Within ML-HSE, a F_{S} center in cubic beryllium monosulfide [F-43m] (remark: further charges may be stable) is found to have a transition level ε(0/+1) measured from the VBM of 3.55 eV.

As vacancy in MgCa2As2 [P42mc] was studied in ML-DD-RSH-CAM (remark: further charges may be stable), where its transition level ε(0/+1) measured from the VBM equals 1.84 eV.